Machine-learning estimates, not calculations

When the Ti3B4(001)/Ni2In3(10-10) interface is calculated with ML-estimated r2SCAN+rVV10, the work of separation is 3.5 J/m².

We ran ML-estimated r2SCAN+rVV10 on the Sr3P4(100)/cubic GeTe(110) interface and found that its work of separation is 0.8 J/m².

When the Al(110)/1T'-MoTe2(001) interface is calculated with ML-estimated r2SCAN+rVV10, the work of separation is 0.6 J/m².

We ran ML-estimated r2SCAN+rVV10 on P-6m2 MoC(11-20) on P63/mmc Lu(10-10) and found that its work of separation is 3.8 J/m².

We ran ML-estimated r2SCAN+rVV10 on the CuS2(110)/Pd4Se(100) interface and found that its work of separation is 2.5 J/m².

We ran ML-estimated r2SCAN+rVV10 on the Cu2SnTe3(010)/LaSe(100) interface and found that its work of separation is 1 J/m².

When the tetragonal BaTiO3(100)/cubic CsPbBr3(110) interface is calculated with ML-estimated r2SCAN+rVV10, the work of separation is 0.3 J/m².

When Pm-3m TmMg(100) on I4/mmm TiGa3(001) is calculated with ML-estimated r2SCAN+rVV10, the work of separation is 3.2 J/m².